Machine-learning estimates, not calculations

4H-SiC in P63mc, vanadium (V, which isn't a vacancy) on Si's site next to interstitial Si | surrogate HSE06 | E_bind for vanadium_Si[1−] + Si_i[2+] -> (vanadium_Si–Si_i)[1+] (positive if bound): 2.52 eV
monoclinic ZrO2, H interstitial beside Na replacing a Zr atom | surrogate HSE06 | binding energy (positive if they attract) (Na_Zr(-1) + H_i(+1) + h⁺ → Na_Zr–H_i(+1)): 0.94 eV
zinc-blende GaSb, Cl on Sb's site next to Sr on Ga's site | estimated HSE06 | binding energy at E_F = mid-gap: 1.31 eV
wurtzite GaN in P63mc, Hf_Ga-F_i complex | ML-predicted HSE06 | complex binding energy with E_F at the valence band's top: 0.01 eV
α-Al2O3, complex of N at a site normally held by O and the Co_i defect at nearest-neighbour separation | ML-estimated HSE06 | complex binding energy, N_O(+2) + Co_i(+2) → N_O–Co_i(+4): -0.45 eV
hexagonal La2O3 in P-3m1, one Y atom in place of a host La atom paired with a single C atom replacing O at nearest-neighbour distance | ML-predicted HSE06 | association energy for C_O(+4) + Y_La(0) → C_O–Y_La(+4): 0.55 eV
bixbyite In2O3, Ge_In-S_O pair | ML-estimated HSE06 | neutral complex dissociation energy: 0.36 eV
HfZrO4 in Pc, nearest-neighbor pair of a F_i interstitial and Mg on the Hf site, an ordered alloy | surrogate HSE06 | binding energy of the neutral pair: 0.72 eV
c-Si, Pd substituting for Si paired with Al on the Si sublattice at nearest-neighbour distance | estimated HSE06 | association energy for Al_Si(-1) + Pd_Si(0) → Al_Si–Pd_Si(-1): 0.58 eV
β-Si3N4, nearest-neighbor pair of a Ga_N substitution and a beryllium atom occupying a silicon site | ML-predicted HSE06 | binding energy (positive if they attract) (Be_Si(-2) + Ga_N(+1) → Be_Si–Ga_N(-1)): 2.4 eV
germanium, nearest-neighbour pair of N occupying one Ge site and P at a site normally held by Ge | surrogate HSE06 | binding energy (positive if they attract) (Fermi level at the conduction band's bottom): 1.1 eV
β-Ga2O3, single B atom replacing Ga next to the Zn_Ga substitutional defect | ML-estimated HSE06 | binding energy for E_F pinned at the conduction band's bottom: 0.17 eV
zinc-blende SiGe, interstitial C atom in the first coordination shell of a single Mn interstitial, an ordered alloy | surrogate HSE06 | equilibrium binding energy at the valence band's top: 1.15 eV
wurtzite AlN in P63mc, single Be atom replacing Al directly beside a single Si atom replacing N | ML-predicted HSE06 | binding energy (positive if they attract) (Be_Al(0) + Si_N(+2) → Be_Al–Si_N(+2)): 3.22 eV
rutile SnO2 in P42/mnm, Sb on the Sn site beside substitutional C on the O sublattice | estimated HSE06 | binding energy with pair and constituents neutral: 1.65 eV
orthorhombic Si2N2O, strontium replacing a silicon atom next to a fluorine atom at an interstitial site | ML-HSE06 | binding energy of the 0 complex: 2.19 eV
HfO2 in Pca21, Se on O's site next to Sr on Hf's site | surrogate HSE06 | charge-conserving binding energy for Se_O(+2) + Sr_Hf(-2) → Se_O–Sr_Hf(0): 1.41 eV
zinc-blende GaAs, complex of a Ga atom occupying an As site and Ge replacing a Ga atom | surrogate HSE06 | binding energy evaluated at the valence band's top: 0.32 eV
cubic BN, Sr_B substitution paired with an Y_B substitution | ML-predicted HSE06 | binding energy evaluated at mid-gap: 0.4 eV
2H-MoS2 in P63/mmc, P on the Mo site next to a F_i interstitial | ML-HSE06 | binding energy of the complex formed via P_Mo(-1) + F_i(-1) → P_Mo–F_i(-2): -0.23 eV
cubic AlAs, complex of a single Al vacancy and Fe substituting for Al at nearest-neighbour separation | ML-HSE06 | binding energy (Fermi level at mid-gap): 0.29 eV
zinc-blende InP, first-neighbour pair formed by an interstitial In atom and the Ge-on-In substitution | surrogate HSE06 | reaction energy gain for Ge_In(+1) + In_i(+3) → Ge_In–In_i(+4): -1 eV
zinc-blende GaP, Be_Ga substitution next to a H interstitial | ML-predicted HSE06 | binding energy (positive if they attract) (Be_Ga(-1) + H_i(-1) → Be_Ga–H_i(-2)): -0.24 eV
hafnon, HfSiO4, Al in place of one Si atom paired with K at a Si site | ML-HSE06 | binding energy for E_F pinned at mid-gap: -0.92 eV